Values estimated by a neural network for possibly hypothetical materials (not simulated directly):

- CuZr2Po2C2O6F14 [Cm]: ML-HSE06 hybrid DFT optical dielectric constant 2.52
- InGaAs (In fraction 0.8125)/ZnMgSe (Zn fraction 0.4375) heterostructure, strained to InP0.9375Sb0.0625 (110): ML-HSE06 + SOC (remark: this method failed a lab check) valence band lineup (In0.8125Ga0.1875As measured from Zn0.4375Mg0.5625Se) 1.46 eV
- KNaTiO3 [C2/c]: ML-r2SCAN meta-GGA low-frequency dielectric constant 10.1
- Au3PbRbSi2Te6 [P312]: ML-r2SCAN+rVV10 valence-band hole effective mass 0.70 m₀
- Te0.53Ga0.44As0.03 glass: ML-r2SCAN with HSE06's shift (remark: a learned potential made the glass; this method failed a lab check) predicted Tauc gap 1.03 eV
- largely disordered PbTa gate on a-HfSiO4, with 2 O/nm² at the interface: ML-r2SCAN meta-GGA (remark: a learned potential made the glass; this method failed a lab check) Φm,eff 4.42 eV
- Si0.74Ge0.21La0.05O1.98 glass: ML-r2SCAN+rVV10 (remark: a learned potential made the glass) volumetric mass density 2.75 g cm⁻³
- Hf21ThFe21Si7Ge15 [P3m1]: ML-r2SCAN meta-GGA bulk modulus K 151 GPa